Values estimated by a neural network for known or invented materials.

We ran ML-r2SCAN+rVV10 with HSE06 band edges on a Ti(0001) coating on SiO2(110) (rutile type) and found that its n-SBH is 3.35 eV.
When Hf3GeO8 (#215) is calculated with ML-GW (G₀W₀@r2SCAN), the predicted VBM–CBM gap is 6.73 eV.
We ran ML-DFT-r2SCAN on CoAu in contact with HfSiO4 (remark: a learned potential made the glass; this method failed a lab check) and found that its WF_eff is 4.89 eV.
When Si(001) with a PdSb overlayer, with segregated Ir is calculated with ML-r2SCAN with HSE06 band edges (remark: this method failed a lab check), the n-SBH is 0.63 eV.
When CsTi2Zr4As3Te6 (#38) is calculated with ML-DFT-r2SCAN, the ΔE_f is -1.15 eV per atom.
When amorphous Te48Ge23Ti20Nb9 oxide is calculated with ML-r2SCAN+rVV10 (remark: a learned potential made the glass), the density is 4.85 g cm⁻³.
When crystalline Mo3Ta in contact with Al2O3 is calculated with ML-DFT-r2SCAN (remark: a learned potential made the glass), the work of separation with slabs frozen at the interface geometry is 2.44 J/m².
When a neutral Mg vacancy in Mg5Ir3 (I4/mcm) (Mg-rich) is calculated with ML-DFT-r2SCAN, the formation energy is 1.92 eV.
We ran ML-DFT-r2SCAN on IrAu2 intermetallic (#12) and found that its compression modulus is 195 GPa.
When amorphous NiFeB (atomic ratio Ni:Fe:B = 73:13:14) is calculated with ML-DFT-r2SCAN (remark: a learned potential made the glass; the modulus is about 15% above a fully relaxed glass's), the Young's modulus (Y) is 131 GPa.
When amorphous Nb62Li21In10Sn7 oxide is calculated with ML-r2SCAN+rVV10 (remark: a learned potential made the glass), the Young's modulus (Y) is 78 GPa.
We ran an ML model of a learned potential on amorphous Y51Si26Sc14Al9 oxide and found that its density is 4.18 g cm⁻³.